ML estimates for possibly hypothetical materials (not simulated directly):

1. BiAuF6 (space group #92): ML-r2SCAN conduction-band effective mass 6.8 m0
2. Cd4Tl2As3I5 (space group #25), carriers: both: ML-HSE06 with spin-orbit coupling where it matters conduction-band effective mass 0.167 m0
3. Cu2GaScO4 (space group #164): ML-r²SCAN, without spin-orbit coupling, over all directions conduction-band effective mass 0.55 m0
4. ZnMn3O10 (space group #147): ML-r²SCAN+U conduction-band effective mass 9.8 m0
5. La2MnRuO6 (space group P3m1): ML-r²SCAN+U conduction-band effective mass 4.2 m0
6. BaHf(PO4)2 (space group P-3): ML-r2SCAN conduction-band effective mass 1.78 m0
7. C8H8N18O8 (space group P-1): ML-r²SCAN+rVV10 conduction-band effective mass 12.7 m0
8. AgGa3As2Se2 (space group #87): ML-r2SCAN conduction-band effective mass 0.082 m0
9. Lu2GeBr2 (space group #166): ML-r²SCAN+rVV10 conduction-band effective mass 0.36 m0
10. SrRh4O6F2 (space group #2): ML-r2SCAN conduction-band effective mass 2.02 m0
11. Tl2SOF4 (space group C2/c): ML-r²SCAN+rVV10 conduction-band effective mass 1.07 m0
12. CaZnO2 (space group #33): ML-r2SCAN conduction-band effective mass 0.39 m0
13. Cs15Tl5Br8F12 (space group P4): ML-r²SCAN+rVV10 conduction-band effective mass 1.12 m0
14. Ca(IO3)2 (space group #14): ML-r2SCAN conduction-band effective mass 2.03 m0
15. In2Si2O5 (space group #225): ML-r2SCAN conduction-band effective mass 0.73 m0
16. Li2(CI4N2S)(CN)2 (space group #4): ML-r2SCAN conduction-band effective mass 4.0 m0